{"compound": "Cu3K2Se2Br (10-10) surface", "space_group": "R-3m", "method": "ML-r²SCAN", "ionization potential [eV]": 3.81}
{"compound": "strontium gold rhodium oxide Sr2AuRhO6", "space_group": "C2/m", "system": "(021) facet", "method": "ML-r²SCAN", "ionization potential [eV]": 4.96}
{"compound": "ZnGeO3 (001) surface", "space_group": "C2/c", "method": "ML-r²SCAN", "ionization potential [eV]": 6.91}
{"compound": "LiAsBr6·3H2O (10-10) surface", "space_group": "P6_3mc", "method": "ML-r2SCAN+rVV10", "ionization potential [eV]": 6.71}